Surrogate-model predictions

formula; method; remark; W_sep [J m-2]
bcc W (100) grown on YH2 (111); estimated r2SCAN+rVV10; -; 3.02
CaMg2N2 (0001) grown on CuBSe2 (110); estimated r2SCAN+rVV10; -; 0.53
Re (0001) grown on trigonal GeO2 (01-11); estimated r2SCAN+rVV10; this method failed a lab check: work of separation; 2.97
Cu2GeTe3 (010) grown on Co2MnSi (111); estimated r2SCAN+rVV10; -; 2.35
AgCuS (010) grown on PrOBr (001); estimated r2SCAN+rVV10; -; 0.39
CoPt (101) grown on Pd3Te2 (010); estimated r2SCAN+rVV10; -; 2.22
TbHg (110) grown on Li2CeP2 (0001); estimated r2SCAN+rVV10; this method failed a lab check: work of separation; 1.25
Th (111) grown on Hf2N2S (0001); estimated r2SCAN+rVV10; this method failed a lab check: work of separation; 2.73
VFeSb (110) grown on KPrS2 (10-14); estimated r2SCAN+rVV10; -; 0.96
GdSb (100) grown on tetragonal YSi2 (001); estimated r2SCAN+rVV10; -; 1.38
FePd (001) grown on PrMg2 (100); estimated r2SCAN+rVV10; -; 3.17
Ti (10-11) grown on ZrSi (001); estimated r2SCAN+rVV10; -; 3.74